Rough figures, taken from calculations and perturbed at random

Task: estimate the approximate r2SCAN result for interstitial Ag in charge state +1 in MgO (rock-salt).
Answer: kinetic barrier to long-range diffusion (in all three dimensions) 0.27 eV

Q: What does approximate r2SCAN give for the Ge_Si–V_Si complex with charge 0 in SiC (4H, unpaired electrons: 2)?
A: The migration barrier (at least along [2 1 0]) is 4.33 eV.

Q: What does approximate HSE06 give for Sb atom at an interstitial site [-1] in BN (P63/mmc) (hexagonal) (remark: The lowest form's or the saddle's largest moves, in the smaller cell and then in HSE06, add up to over 0.8 Å, so HSE06's value is less sure)?
A: The migration enthalpy (within the (0 0 1) plane) is 0.38 eV.

Q: What does approximate r2SCAN give for Pd_Nb with a neighbouring V_Nb in Nb (bcc)?
A: The migration barrier (in all three dimensions) is 1.57 eV.

Q: What does approximate r2SCAN give for vacancy-mediated S_As (V_As partner), q = 0 in zinc-blende BAs (remark: In r2SCAN the search met a form with two or more host atoms on other elements' sites, 4.0 eV under the path's top; The program warned of excitonic_instability at the lowest form or on the highest hop, so an electronic state may not be the lowest; At the highest saddle the closed shell isn't the lowest electronic state)?
A: The migration energy (in all three dimensions) is 6.33 eV.

Task: estimate the approximate r2SCAN result for Ar interstitial [0] in garnet Y3Al5O12 (remark: In r2SCAN a form with the displaced host atom further from the guest, or the host further rearranged, lies up to 0.5 eV below the lowest compact form).
Answer: activation energy for migration (in all three dimensions) 0.58 eV

Task: estimate the approximate HSE06 result for Fe_int carrying total charge +3 in hafnon, HfSiO4 (unpaired electrons: 5).
Answer: activation energy for migration (along [0 0 1]) 0.62 eV

Q: What does approximate HSE06 give for Fe migration by the interstitial mechanism in Al2O3 (C2/m) (θ-phase, charge +1, unpaired electrons: 3)?
A: The diffusion barrier (along [0 1 0]) is 0 eV.

Task: estimate the approximate r2SCAN result for diffusing Ta interstitials, q = +5 in crystalline InGaZnO4, with Ga and Zn ordered in rows (remark: The r2SCAN search in the smaller supercell gave a path whose top lies 0.4 eV above this path's highest saddle in that same cell; In r2SCAN a form with the displaced host atom further from the guest, or the host further rearranged, lies up to 1.2 eV below the lowest compact form).
Answer: migration barrier (along [0 1 0]) 1.75 eV

Task: estimate the approximate HSE06 result for interstitially diffusing Fe [0] in LaAlO3 (R-3c) (rhombohedral) (remark: At the highest saddle the closed shell isn't the lowest electronic state; If the spin changes on the way, to 2 unpaired electrons, the barrier in r2SCAN could be as low as 1.96 eV; If the spin changes on the way, to 2 unpaired electrons, the barrier in HSE06 could be as low as 1.80 eV).
Answer: diffusion barrier (in all three dimensions) 2.19 eV

Q: What does approximate HSE06 give for Ar_int with charge 0 in quartz-type GeO2?
A: The migration enthalpy (along [0 0 1]) is 0.17 eV.

Task: estimate the approximate r2SCAN result for Ru migration by the vacancy mechanism in TaC (Fm-3m) (rock-salt, on Ta's site, paired with a vacancy of Ta) (remark: The lowest form has the vacancy as far from the guest as the definition allows, so they may repel, and be kept together only by the definition).
Answer: migration barrier (in all three dimensions) 4.63 eV

Task: estimate the approximate r2SCAN result for migration of interstitial ruthenium in SrTiO3 (I4/mcm) (tetragonal, charge +4, unpaired electrons: 2) (remark: The search reached its limit of time before it had tried every likely hop, so a lower path is likelier than usual; The test that the top is a first-order saddle didn't settle).
Answer: migration energy (in all three dimensions) 0.22 eV

Task: estimate the approximate r2SCAN result for Ni interstitial [0] in In0.5Ga0.5As, with In and Ga in alternate (001) planes (the real alloy is mostly random).
Answer: migration enthalpy (in all three dimensions) 0.75 eV

Q: What does approximate HSE06 give for He_i in the 0 charge state in BeO (P63mc) (wurtzite)?
A: The kinetic barrier to long-range diffusion (along [0 0 1]) is 1.36 eV.

Task: estimate the approximate HSE06 result for interstitial C diffusion in ZrSiO4 (I41/amd) (zircon-type, charge +4).
Answer: migration enthalpy (along [0 0 1]) 2.44 eV